ML estimates for known or invented materials (not first-principles results).

TlSi$_3$As$_3$ (space group No. 176), (10$\bar{1}$2) facet; ML-r2SCAN+rVV10; surface energy γ 0.5 J/m^2
Sc$_2$HfSiO$_2$ (space group No. 115); ML-DFT-r2SCAN; incompressibility 143 GPa
Zn$_2$NdTaO$_6$ (space group No. 4); ML-DFT-r2SCAN; electronic part of the relative permittivity at the r²SCAN level 4.6
Zr$_3$Ti$_3$Ir$_2$N$_2$ (space group No. 15); ML-r2SCAN, quasi-harmonic to first order; direction-averaged linear expansion coefficient α$_L$(300 K) computed with the r2SCAN functional 7 ppm/K
P4$_2$/mnm MgF$_2$ (100)/Fm$\bar{3}$m CsF (110) stack; ML-r2SCAN+rVV10 with HSE06 band edges; barrier height for holes going from the film to the substrate -2.4 eV
CdGa$_2$SnP$_4$ (space group No. 121); ML-DFT-r2SCAN; incompressibility 75 GPa
F-43m CdSe(111)A on R-3 ZnSnF6(01-12); ML-r2SCAN+rVV10 with HSE06 band edges; barrier height for holes going from the film to the substrate 5.0 eV
monolayer Sb2Te3 on CoSi2(111); ML-r2SCAN+rVV10; unrelaxed work of separation W$_{sep}$ 0.7 J/m^2
Ir on top of GaN (0001); ML-r2SCAN with HSE06 band edges (remark: this method failed a lab check); electron injection barrier 2.0 eV
CdHf4N3 (space group P63/mmc), neutral N vacancy, N-rich; ML-DFT-r2SCAN; formation energy E$_f$ 3.6 eV
silver (space group No. 225), Ge at infinite dilution; ML-DFT-r2SCAN; solution energy relative to the elemental solute 0.5 eV
Pm$\bar{3}$m AuZn (100) on P$\bar{3}$m1 HfS$_2$ (0001); ML-r2SCAN+rVV10 (remark: this method failed a lab check); ideal work of separation 0.8 J/m^2
Zr8Ni3Ru (space group P4/mmm); ML-DFT-r2SCAN; predicted electronic band gap 0.0 eV
gallium (space group No. 194), Y at infinite dilution; ML-DFT-r2SCAN; solution energy relative to the elemental solute -1.2 eV
SrTl$_2$ (space group No. 180), (21$\bar{3}$0) facet; ML-DFT-r2SCAN; surface energy γ 0.6 J/m^2
Be$_{10}$Sn$_5$Ge$_5$As$_{12}$P$_8$ (space group No. 82); ML-DFT-r2SCAN; electron effective mass m* 0.4 m_e
ZrPd$_3$O$_8$ (space group No. 13), (010) facet; ML-r2SCAN+rVV10; ionization potential (IP) 7.0 eV
Ba2SrTe2Se (space group Imm2); ML-r2SCAN+rVV10 (remark: without LO-TO splitting); highest optical phonon frequency at Γ 139 cm^-1
KTaO3/LaScO3 on BiAl0.5Y0.5O3(001); an ML model of a dielectric-dependent hybrid + spin-orbit coupling (remark: this method failed a lab check); barrier height for holes going from the first layer to the second layer -0.3 eV
AcB$_2$O$_4$Br (space group No. 2); ML-DFT-r2SCAN; electron effective mass m* 1.0 m_e
LiMoO$_3$ (space group No. 221), (110) facet; ML-r2SCAN+rVV10; surface energy γ 1.2 J/m^2
Na$_2$GaH$_5$ (space group No. 141); ML-r2SCAN+rVV10; effective mass (holes) 1.3 m_e
Pm$\bar{3}$m LuPd (111) on F$\bar{4}$3m InP (111)B, lattice match 3; ML-r2SCAN+rVV10 (remark: this method failed a lab check); ideal work of separation 2.7 J/m^2
Ga$_{0.8}$Al$_{0.2}$O$_{1.5}$ gate dielectric on Si; ML-r2SCAN with hybrid band edges (remark: a learned potential made the glass; this method failed a lab check); barrier height for electrons going from the semiconductor to the insulator -0.3 eV